Properties predicted by machine learning for known or invented materials (not simulated directly).

ML-HSE run on Rb2KSbF6(11-20) surface [R3], from the bulk band edges finished: ionization potential = 6.57 eV
ML-r²SCAN run on KBa3BiZn2Ge3O14(100) surface [P21], from the bulk band edges finished: ionization potential = 5.82 eV
ML-r²SCAN run on TaHgWO6 [Pnnm], (031) surface, from the bulk band edges finished: ionization potential = 7.30 eV
ML-HSE run on LiHfPtGa [F-43m], (210) surface, from the bulk band edges finished: ionization potential = 4.01 eV
ML-HSE run on Na2Ba4O5(02-21) surface [R-3m], from the bulk band edges finished: ionization potential = 3.65 eV
ML-r²SCAN+rVV10 run on NaInGa2Te2S3(01-13) surface [P3m1], from the bulk band edges finished: ionization potential = 5.44 eV
ML-r²SCAN run on magnesium fluoride(111) surface [Fm-3m], from the bulk band edges finished: ionization potential = 9.63 eV
ML-HSE run on ZnSc2O4(100) surface [Pnma], from the bulk band edges finished: ionization potential = 6.71 eV
ML-r²SCAN+U run on Pb2CoMoO6(10-1) surface [P-1], from the bulk band edges finished: ionization potential = 5.27 eV
ML-HSE run on K3Ni2TaO6(51-1) surface [C2/m], from the bulk band edges finished: ionization potential = 4.69 eV
ML-r²SCAN run on Ca2HfO4(011) surface [P21/c], from the bulk band edges finished: ionization potential = 5.32 eV
ML-HSE run on V4TeCl3O4F9(13-3) surface [P-1], from the bulk band edges finished: ionization potential = 8.43 eV
ML-HSE run on MnAs2O4(210) surface [P42/mbc], from the bulk band edges finished: ionization potential = 5.81 eV
ML-HSE run on Sr2Al4Si5O18(010) surface [Cccm], from the bulk band edges finished: ionization potential = 7.32 eV
ML-r²SCAN run on BiCd2InO6 [R3], (0001) surface, from the bulk band edges finished: ionization potential = 6.47 eV
ML-HSE run on KRbLuCoF8 [P4/mbm], (211) surface, from the bulk band edges finished: ionization potential = 9.25 eV